LaSnSb (No. 63)
functional: ML-r2SCAN
Im ε_inter at ħω = 1 eV: 26.9

YTiPt (No. 129)
functional: ML-r2SCAN
Im ε_inter at ħω = 1 eV: 17.3

Sn₃Ge₂Ag₃ (No. 193)
functional: ML-r2SCAN
Im ε_inter at ħω = 1 eV: 73

LaMg₇ (No. 225)
functional: ML-r2SCAN
Im ε_inter at ħω = 1 eV: 49.3

MgZnSn (P4/m)
functional: ML-r2SCAN
Im ε_inter at ħω = 1 eV: 50.9

Zn₂Ta₃TeS₆ (No. 38)
functional: ML-r2SCAN
Im ε_inter at ħω = 1 eV: 1.14

Nd₆Te₁₀IrPd (No. 12)
functional: ML-r2SCAN+rVV10
Im ε_inter at ħω = 1 eV: 4.90

Ba2NiCuCo6 (Fm-3m)
functional: ML-r2SCAN
Im ε_inter at ħω = 1 eV: 32.5

Sr6Fe3Sn2GeO18 (Cm)
functional: ML-r2SCAN+U
Im ε_inter at ħω = 1 eV: 5.33

AuSnSi2 (C2/m)
functional: ML-r2SCAN
Im ε_inter at ħω = 1 eV: 25.1

Sc3Cu2Ni3TeSe6 (Amm2)
functional: ML-r2SCAN
Im ε_inter at ħω = 1 eV: 9.8

Ba₆Ru₂Ag (No. 162)
functional: ML-r2SCAN
Im ε_inter at ħω = 1 eV: 19.8